Throughout this document, values are a machine-learned model's estimates of what the named functional would produce, not calculations or measurements. Some random noise has been added.

At the ML-HSE06 level, the association energy for neutral pair from neutral constituents (positive = bound) for cobalt at an interstitial site adjacent to iron at an interstitial site in bromellite (beryllium oxide) is about 0.3 eV.
The predicted binding energy E$_b$ (neutral defects, energy cost of separating the pair) for an Ag–vacancy defect pair (Ag$_\text{Si}$–Va$_\text{Si}$) in alpha-quartz SiO$_2$ (P3$_2$21), using ML-HSE06, is 3.24 eV.
The ML-HSE06 functional places the binding energy (positive if they attract) (between neutral defects) for the silicon–fluorine complex (Si_Y–F_O) in cubic yttrium sesquioxide at about 0.69 eV.
In the case of the ruthenium interstitial complexed with a lanthanum-for-gallium substitution (Ru(i)–La(Ga)) in GaN, the binding energy (energy cost of separating the pair) for neutral defects from ML-HSE06 is about 0.8 eV.
The ML-HSE06 result for the pairing energy (neutral defects, isolated defects minus complex) of interstitial Al neighboring a substitutional Nb impurity at the Hf site in monoclinic HfO$_{2}$ (No. 14) is about 0.40 eV.
The entry for a missing Al atom neighboring W at the Al position in zinc-blende AlAs (F-43m) records the ML-HSE06 pairing energy (neutral defects, positive if bound) as 1.07 eV.
For zirconium on the W sublattice and aluminum substituting for W in adjacent positions in the 1L WS₂ lattice, ML-HSE06 gives the pair binding strength (energy by which the neutral pair lies below its separate neutral constituents) as about 1.3 eV.
For a system consisting of the tungsten-boron pair (W_i–B_i) in h-boron nitride, the ML-HSE06 E_b (energy released on pairing) for neutral defects is 3.3 eV.
The binding energy E$_b$ (neutral pair from neutral constituents, positive = bound) obtained with ML-HSE06 for molybdenum in an interstitial position next to palladium in an interstitial position ($\mathrm{Mo_{i}}$–$\mathrm{Pd_{i}}$) in zircon (O$_4$SiZr) is 1.5 eV.
With ML-HSE06, the association energy (isolated defects minus complex) for neutral pair from neutral constituents for an Au$_\text{i}$-Hf$_\text{i}$ pair in cubic diamond (C) is 3.40 eV.
The binding energy of the complex (positive means attraction) for neutral defects that ML-HSE06 assigns to Sb on O's site next to interstitial Na in bixbyite In2O3 (Ia-3) is 0.72 eV.
